Machine-learning estimates, not calculations

Crystal & Symmetry & Case & Theory & Result \\
\hline
β-Ga$_{2}$O$_{3}$ & C2/m & complex of Fe incorporated on the Ga sublattice and an interstitial F atom & ML-estimated HSE & association energy (Fe$_\text{Ga}$ (q = -1) + F$_\text{i}$ (q = -1) ⇌ (Fe$_\text{Ga}$–F$_\text{i}$) (q = -2), energy released on pairing) -0.13 eV \\
4H-SiC & - & complex of Al incorporated on the C sublattice and vanadium incorporated on the Si sublattice & estimated HSE & association energy (Al$_\text{C}$ (q = 0) + vanadium$_\text{Si}$ (q = +1) ⇌ (Al$_\text{C}$–vanadium$_\text{Si}$) (q = +1), energy released on pairing) 1.14 eV \\
bixbyite In$_{2}$O$_{3}$ & - & complex of As incorporated on the O sublattice and an interstitial Li atom & estimated HSE & association energy (neutral defects, energy released on pairing) 1.28 eV \\
2H-MoS2 & P63/mmc & In on Mo's site next to Re on Mo's site & ML-predicted HSE & association energy (neutral defects, energy released on pairing) 1.43 eV \\
Si & - & complex of Ga on a lattice site and an interstitial N atom & ML-predicted HSE & association energy (Ga$_\text{Si}$ (q = -1) + N$_\text{i}$ (q = +1) ⇌ (Ga$_\text{Si}$–N$_\text{i}$) (q = 0), energy released on pairing) 0.93 eV \\
C & Fd$\bar{3}$m & complex of Al on a lattice site and an interstitial Cr atom & ML-predicted HSE & association energy (Al$_\text{C}$ (q = -1) + Cr$_\text{i}$ (q = 0) ⇌ (Al$_\text{C}$–Cr$_\text{i}$) (q = -1), energy released on pairing) 1.22 eV \\
HfZrO4 & Pc & Al on Hf's site next to Zn on Hf's site, an ordered alloy & ML-HSE & association energy (Al$_\text{Hf}$ (q = 0) + Zn$_\text{Hf}$ (q = -1) ⇌ (Al$_\text{Hf}$–Zn$_\text{Hf}$) (q = -1), energy released on pairing) 1.25 eV \\
GaN & - & complex of Hf incorporated on the Ga sublattice and P incorporated on the N sublattice & ML-HSE & association energy (Hf$_\text{Ga}$ (q = +1) + P$_\text{N}$ (q = 0) ⇌ (Hf$_\text{Ga}$–P$_\text{N}$) (q = +1), energy released on pairing) -0.22 eV \\
h-BN & P63/mmc & Ti on B's site next to interstitial Li & ML-predicted HSE & association energy (Ti$_\text{B}$ (q = -1) + Li$_\text{i}$ (q = +1) ⇌ (Ti$_\text{B}$–Li$_\text{i}$) (q = 0), energy released on pairing) 2.4 eV \\
ZnSe & - & complex of Li incorporated on the Zn sublattice and an interstitial Be atom & estimated HSE & association energy (neutral defects, energy released on pairing) 2.91 eV \\
monoclinic HfO$_{2}$ & - & complex of Re incorporated on the Hf sublattice and Y incorporated on the Hf sublattice & estimated HSE & association energy (Re$_\text{Hf}$ (q = +1) + Y$_\text{Hf}$ (q = -1) ⇌ (Re$_\text{Hf}$–Y$_\text{Hf}$) (q = 0), energy released on pairing) 0.33 eV \\
diamond-cubic Ge & Fd-3m & Mn on Ge's site next to interstitial Be & ML-HSE & association energy (Mn$_\text{Ge}$ (q = 0) + Be$_\text{i}$ (q = +1) ⇌ (Mn$_\text{Ge}$–Be$_\text{i}$) (q = +1), energy released on pairing) 1.22 eV \\
monoclinic ZrO$_{2}$ & - & complex of Ge incorporated on the Zr sublattice and an interstitial Cu atom & ML-estimated HSE & association energy (Ge$_\text{Zr}$ (q = +1) + Cu$_\text{i}$ (q = +2) ⇌ (Ge$_\text{Zr}$–Cu$_\text{i}$) (q = +3), energy released on pairing) 0.51 eV \\
InGaZnO$_{4}$ & P2/m & complex of a Zn-on-Ga antisite and an interstitial vanadium atom, chemically ordered alloy & ML-HSE & association energy (Fermi energy at the conduction band edge, energy released on pairing) 0.7 eV \\
zircon-type HfSiO$_{4}$ & - & complex of I incorporated on the O sublattice and Sr incorporated on the Si sublattice & surrogate HSE & association energy (I$_\text{O}$ (q = +2) + Sr$_\text{Si}$ (q = +2) ⇌ (I$_\text{O}$–Sr$_\text{Si}$) (q = +4), energy released on pairing) 2.03 eV \\
hexagonal La2O3 & P-3m1 & As on O's site next to a vacancy of La & ML-estimated HSE & association energy (Fermi energy at the conduction band edge, energy released on pairing) 0.36 eV \\
α-Al2O3 & R-3c & S on O's site next to Zn on Al's site & ML-estimated HSE & association energy (S$_\text{O}$ (q = +2) + Zn$_\text{Al}$ (q = +1) ⇌ (S$_\text{O}$–Zn$_\text{Al}$) (q = +3), energy released on pairing) 2.77 eV \\
2H-WSe$_{2}$ & - & complex of Ti incorporated on the W sublattice and Zn incorporated on the W sublattice & ML-predicted HSE & association energy (Ti$_\text{W}$ (q = -1) + Zn$_\text{W}$ (q = -1) ⇌ (Ti$_\text{W}$–Zn$_\text{W}$) (q = -2), energy released on pairing) 0.13 eV \\
beta-Si$_{3}$N$_{4}$ & - & complex of C incorporated on the Si sublattice and Zr incorporated on the Si sublattice & ML-HSE & association energy (Fermi energy at the conduction band edge, energy released on pairing) 0.48 eV \\
AlN & - & complex of Te incorporated on the N sublattice and an interstitial Na atom & surrogate HSE & association energy (neutral defects, energy released on pairing) 1.49 eV \\
rhombohedral LaAlO3 & R-3c & K on Al's site next to N on O's site & surrogate HSE & association energy (K$_\text{Al}$ (q = +1) + N$_\text{O}$ (q = +3) ⇌ (K$_\text{Al}$–N$_\text{O}$) (q = +4), energy released on pairing) 2.05 eV \\
zincblende SiGe & - & complex of Al incorporated on the Si sublattice and an interstitial O atom, chemically ordered alloy & ML-predicted HSE & association energy (neutral defects, energy released on pairing) 0.17 eV \\
zinc-blende GaAs & F-43m & La on Ga's site next to Se on As's site & surrogate HSE & association energy (neutral defects, energy released on pairing) 0.22 eV \\
GaP & - & complex of Cd incorporated on the Ga sublattice and an interstitial C atom & ML-predicted HSE & association energy (Cd$_\text{Ga}$ (q = -1) + C$_\text{i}$ (q = -1) ⇌ (Cd$_\text{Ga}$–C$_\text{i}$) (q = -2), energy released on pairing) -0.14 eV \\